Estimates from a network trained on simulations (not simulated directly):

With ML-r2SCAN with HSE06's shift, we obtain for melt-quenched amorphous Zr–Y–Hf–Al–O (12.3 at.% Zr, 12.6 at.% Y, 7.6 at.% Hf, 3.6 at.% Al and 64 at.% O) (remark: a learned potential made the glass; this method failed a lab check) a refractive index (633 nm) of 2.06. Calculations on melt-quenched amorphous SiC0.887 (2.380 g/cm3) with ML-r2SCAN with HSE06's shift (remark: a learned potential made the glass; this method failed a lab check) yield a refractive index (633 nm) of 3.0. With ML-r2SCAN with HSE06's shift, we obtain for melt-quenched amorphous Ga–In–Ge–Zr–O (11.8 at.% Ga, 9.6 at.% In, 8.9 at.% Ge, 6.6 at.% Zr and 63.1 at.% O) (remark: a learned potential made the glass; this method failed a lab check) a refractive index (633 nm) of 1.96. With ML-r2SCAN with HSE06's shift, we obtain for melt-quenched amorphous Bi–In–La–O (18.4 at.% Bi, 12.4 at.% In, 9.2 at.% La and 60 at.% O) (remark: a learned potential made the glass; this method failed a lab check) a refractive index (633 nm) of 2.21.